AlAs<sub>0.375</sub>Sb<sub>0.625</sub>–MgSe heterointerface, strained to GaAs (001) | ML-HSE06+SOC (remark: this method failed a lab check) | E<sub>v</sub>(AlAs<sub>0.375</sub>Sb<sub>0.625</sub>) - E<sub>v</sub>(MgSe) 2.33 eV
CdS<sub>0.25</sub>Se<sub>0.75</sub>–In<sub>0.1875</sub>Al<sub>0.8125</sub>As heterointerface, strained to InP (001) | ML-HSE06+SOC (remark: this method failed a lab check) | E<sub>v</sub>(CdS<sub>0.25</sub>Se<sub>0.75</sub>) - E<sub>v</sub>(In<sub>0.1875</sub>Al<sub>0.8125</sub>As) -0.60 eV
In0.375Al0.375Ga0.25As0.6875P0.3125/GaAs0.6875Sb0.3125 on InP(001) | ML-HSE06+SOC (remark: this method failed a lab check) | E<sub>v</sub>(In<sub>0.375</sub>Al<sub>0.375</sub>Ga<sub>0.25</sub>As<sub>0.6875</sub>P<sub>0.3125</sub>) - E<sub>v</sub>(GaAs<sub>0.6875</sub>Sb<sub>0.3125</sub>) -0.56 eV
AlAs<sub>0.25</sub>Sb<sub>0.75</sub>–CdSe heterointerface, strained to AlAs<sub>0.99</sub>Sb<sub>0.01</sub> (110) | ML-HSE06+SOC (remark: this method failed a lab check) | E<sub>v</sub>(AlAs<sub>0.25</sub>Sb<sub>0.75</sub>) - E<sub>v</sub>(CdSe) 1.14 eV
Zn<sub>0.25</sub>Mg<sub>0.75</sub>S<sub>0.625</sub>Te<sub>0.375</sub>–Al<sub>0.5</sub>Ga<sub>0.5</sub>As<sub>0.4375</sub>Sb<sub>0.5625</sub> heterointerface, strained to GaP<sub>0.5</sub>Sb<sub>0.5</sub> (001) | ML-HSE06+SOC (remark: this method failed a lab check) | E<sub>v</sub>(Zn<sub>0.25</sub>Mg<sub>0.75</sub>S<sub>0.625</sub>Te<sub>0.375</sub>) - E<sub>v</sub>(Al<sub>0.5</sub>Ga<sub>0.5</sub>As<sub>0.4375</sub>Sb<sub>0.5625</sub>) -1.25 eV
In<sub>0.6875</sub>Al<sub>0.3125</sub>As–Hg<sub>0.3125</sub>Cd<sub>0.6875</sub>S heterointerface, strained to InP (001) | ML-HSE06+SOC (remark: this method failed a lab check) | E<sub>v</sub>(In<sub>0.6875</sub>Al<sub>0.3125</sub>As) - E<sub>v</sub>(Hg<sub>0.3125</sub>Cd<sub>0.6875</sub>S) 0.95 eV
In0.625Al0.0625Ga0.3125P/In0.0625Al0.9375P on GaSb(001) | ML-HSE06+SOC (remark: this method failed a lab check) | E<sub>v</sub>(In<sub>0.625</sub>Al<sub>0.0625</sub>Ga<sub>0.3125</sub>P) - E<sub>v</sub>(In<sub>0.0625</sub>Al<sub>0.9375</sub>P) 0.19 eV
In<sub>0.5</sub>Ga<sub>0.5</sub>As–In<sub>0.1875</sub>Al<sub>0.6875</sub>Ga<sub>0.125</sub>Sb heterointerface, strained to InP (001) | ML-HSE06+SOC (remark: this method failed a lab check) | E<sub>v</sub>(In<sub>0.5</sub>Ga<sub>0.5</sub>As) - E<sub>v</sub>(In<sub>0.1875</sub>Al<sub>0.6875</sub>Ga<sub>0.125</sub>Sb) -0.63 eV
In<sub>0.5625</sub>Al<sub>0.4375</sub>As<sub>0.1875</sub>P<sub>0.75</sub>Sb<sub>0.0625</sub>–Ge heterointerface, strained to Si<sub>0.1875</sub>Ge<sub>0.8125</sub> (001) | ML-HSE06+SOC (remark: this method failed a lab check) | E<sub>v</sub>(In<sub>0.5625</sub>Al<sub>0.4375</sub>As<sub>0.1875</sub>P<sub>0.75</sub>Sb<sub>0.0625</sub>) - E<sub>v</sub>(Ge) -0.81 eV
Si<sub>0.125</sub>Ge<sub>0.875</sub>–Si<sub>0.59375</sub>Ge<sub>0.40625</sub> heterointerface, strained to Ge (110) | ML-HSE06+SOC (remark: this method failed a lab check) | E<sub>v</sub>(Si<sub>0.125</sub>Ge<sub>0.875</sub>) - E<sub>v</sub>(Si<sub>0.59375</sub>Ge<sub>0.40625</sub>) 0.28 eV
In<sub>0.1875</sub>Al<sub>0.8125</sub>As–Si<sub>0.15625</sub>Ge<sub>0.84375</sub> heterointerface, strained to GaAs (110) | ML-HSE06+SOC (remark: this method failed a lab check) | E<sub>v</sub>(In<sub>0.1875</sub>Al<sub>0.8125</sub>As) - E<sub>v</sub>(Si<sub>0.15625</sub>Ge<sub>0.84375</sub>) -0.89 eV
In0.125Ga0.875As0.6875P0.3125/In0.25Al0.75As on InP(001) | ML-HSE06+SOC (remark: this method failed a lab check) | E<sub>v</sub>(In<sub>0.125</sub>Ga<sub>0.875</sub>As<sub>0.6875</sub>P<sub>0.3125</sub>) - E<sub>v</sub>(In<sub>0.25</sub>Al<sub>0.75</sub>As) 0.41 eV